Compound, Symmetry, Case, Method, "Isotropic average of the lattice thermal conductivity tensor at 300 K without isotopic disorder (phonon Boltzmann equation, r2SCAN meta-GGA) [W m-1 K-1]"
Zn2GdO2N, "Cmc21, #36", -, ML-r2SCAN, 12
Li8TiP4, P42mc, temperature: 300, ML-r2SCAN, 2.6
ordered Mg0.125Cd0.875Te0.0625S0.9375, "P4/mmm, #123", temperature: 300, ML-r2SCAN+D4, 2.2
BaAl2O(AcO3)2, I-4m2, -, ML-r2SCAN, 4